Estimated by a model fitted to DFT

Crystal	Space group	System	Method	Migration barrier [eV]
zirconia (ZrO2)	P4_2/nmc	Hf_i migration, tetragonal, 4+ charge state	ML-estimated HSE06	2.77
silicon carbide (SiC)	F-43m	diffusion of silicon-site zirconium via silicon vacancies, 3C, 1- charge state	ML-predicted HSE06	4.5